Predictions of a model fitted to DFT for possibly hypothetical materials (not simulated directly).

According to ML-r2SCAN meta-GGA, Na6Ge3PbSe7 [P41, #76] has a cohesive energy (E_coh) of 3.16 eV/atom.